{"formula": "Yb3Ge5/AlGaN2(10-10) Schottky junction", "xc": "ML-r2SCAN with HSE06 band edges", "remark": "this method failed a lab check", "electron barrier [eV]": 1.8}
{"formula": "Pd3Sn/α-Ga2O3(0001) Schottky junction", "xc": "ML-r2SCAN with HSE06 band edges", "remark": "this method failed a lab check", "electron barrier [eV]": 1.7}
{"formula": "TiPt8/ZnO(10-10) Schottky junction", "xc": "ML-r2SCAN with HSE06 band edges", "remark": "this method failed a lab check", "electron barrier [eV]": 0.0}
{"formula": "Sc5Si3/Si(110) Schottky junction, with C segregated at the interface", "xc": "ML-r2SCAN with HSE06 band edges", "remark": "this method failed a lab check", "electron barrier [eV]": 0.3}
{"formula": "VPd2 on Ge(111)", "xc": "ML-r2SCAN with HSE06 band edges", "remark": "this method failed a lab check", "electron barrier [eV]": 0.7}
{"formula": "Ta5Sb4/AlN(000-1) Schottky junction", "xc": "ML-r2SCAN with HSE06 band edges", "remark": "this method failed a lab check", "electron barrier [eV]": 2.6}
{"formula": "BaSi6/β-Ga2O3(010) Schottky junction", "xc": "ML-r2SCAN with HSE06 band edges", "remark": "this method failed a lab check", "electron barrier [eV]": 0.0}
{"formula": "TiB2 on Si(110)", "xc": "ML-r2SCAN with HSE06 band edges", "remark": "this method failed a lab check", "electron barrier [eV]": 0.5}
{"formula": "GdB6/InAs(110) Schottky junction", "xc": "ML-r2SCAN with HSE06 band edges", "remark": "this method failed a lab check; 4f levels left out", "electron barrier [eV]": -0.6}
{"formula": "ScPt/SiGe(110) Schottky junction", "xc": "ML-r2SCAN with HSE06 band edges", "remark": "this method failed a lab check", "electron barrier [eV]": 0.6}
{"formula": "Cu2As on O-terminated diamond(111)", "xc": "ML-r2SCAN with HSE06 band edges", "remark": "this method failed a lab check", "electron barrier [eV]": 3.9}
{"formula": "Ni3Ge/O-terminated diamond(110) Schottky junction", "xc": "ML-r2SCAN with HSE06 band edges", "remark": "this method failed a lab check", "electron barrier [eV]": 3.7}
{"formula": "MgIn/ZnS(001) Schottky junction", "xc": "ML-r2SCAN with HSE06 band edges", "remark": "this method failed a lab check", "electron barrier [eV]": 0.9}
{"formula": "PtAl2/ZnO(10-10) Schottky junction", "xc": "ML-r2SCAN with HSE06 band edges", "remark": "this method failed a lab check", "electron barrier [eV]": -0.2}
{"formula": "TiIr/GaAs(100) Schottky junction", "xc": "ML-r2SCAN with HSE06 band edges", "remark": "this method failed a lab check", "electron barrier [eV]": 0.5}
{"formula": "LaIr2/AlN(10-10) Schottky junction", "xc": "ML-r2SCAN with HSE06 band edges", "remark": "this method failed a lab check", "electron barrier [eV]": 3.2}
{"formula": "Hf2Ga on AlN(0001)", "xc": "ML-r2SCAN with HSE06 band edges", "remark": "this method failed a lab check", "electron barrier [eV]": 2.5}
{"formula": "TiGe2 on 4H-SiC(0001)", "xc": "ML-r2SCAN with HSE06 band edges", "remark": "this method failed a lab check", "electron barrier [eV]": 1.2}
{"formula": "TaMoN/ZnS(110) Schottky junction", "xc": "ML-r2SCAN with HSE06 band edges", "remark": "this method failed a lab check", "electron barrier [eV]": 1.3}
{"formula": "ScNi on Si(001), with segregated Cl", "xc": "ML-r2SCAN with HSE06 band edges", "remark": "this method failed a lab check", "electron barrier [eV]": 0.2}
{"formula": "LaNi3/CdTe(110) Schottky junction", "xc": "ML-r2SCAN with HSE06 band edges", "remark": "this method failed a lab check", "electron barrier [eV]": -0.2}
{"formula": "Hf2Si/GaN(10-10) Schottky junction", "xc": "ML-r2SCAN with HSE06 band edges", "remark": "this method failed a lab check", "electron barrier [eV]": 0.6}
{"formula": "CoSn2/GaP(100) Schottky junction", "xc": "ML-r2SCAN with HSE06 band edges", "remark": "this method failed a lab check", "electron barrier [eV]": 1.3}
{"formula": "CaBi2/InGaAs2(001) Schottky junction", "xc": "ML-r2SCAN with HSE06 band edges", "remark": "this method failed a lab check", "electron barrier [eV]": -0.3}